Output of a DFT surrogate for materials that may not exist

PtSeO (P21/m), at 300 K
functional: ML-r²SCAN+rVV10
median group velocity vg of the heat carriers: 2.57 km/s

ZrScAgSe4 (#74), 300 K
functional: ML-r²SCAN+rVV10
median group velocity vg of the heat carriers: 1.81 km/s

GaBO2Te (#36), 300 K
functional: ML-r²SCAN
median group velocity vg of the heat carriers: 3.27 km/s

Sc3AsSe3 (#10), 300 K
functional: ML-r²SCAN+rVV10
median group velocity vg of the heat carriers: 2.39 km/s

AlAgP2O7 (#5), 300 K
functional: ML-r²SCAN
median group velocity vg of the heat carriers: 2.83 km/s

In2Mg5Te3S5 (#5), 300 K
functional: ML-r²SCAN+rVV10
median group velocity vg of the heat carriers: 2.01 km/s

SmKTe2 (#166), 300 K
functional: ML-r²SCAN+rVV10
median group velocity vg of the heat carriers: 1.56 km/s

YNaSi3O8 (#2), 300 K
functional: ML-r²SCAN
median group velocity vg of the heat carriers: 3.09 km/s